Learned estimates of DFT results for possibly hypothetical materials.

We ran ML-r²SCAN on Sc3Ta5Co9B6C3 (space group P1) and found that its magnetization is 0.018 T.

When Ce2SF4 (space group R-3m) is calculated with ML-r2SCAN+U, the logarithmic derivative of the magnetic moment with respect to volume is 0.05.

We ran ML-r²SCAN on BaScPtCN (space group C2/m) and found that its ρ is 7.38 g/cm^3.

When Ba2ULuO6 (space group C2/m) is calculated with ML-r²SCAN, the m_e* (DOS) is 6.2 m_e.

When Co3Cu3Ni9Mo (space group I4/mmm) is calculated with ML-r²SCAN, the absorptive part of the interband relative permittivity at 1 eV is 63.

When SrB2Te4 (space group I4/m) is calculated with ML-r2SCAN shifted to the HSE06 gap, the α_dir(589 nm) is 0.1 per μm.

We ran ML-r²SCAN on TmGa8CoAg6Rh3 (space group P4/mmm) and found that its visible light transmittance of a 10 nm film is 26.8 %.

When Be2Ga3BO8 (space group I4_1/amd) is calculated with ML-r²SCAN, the C66 is 110.4 GPa.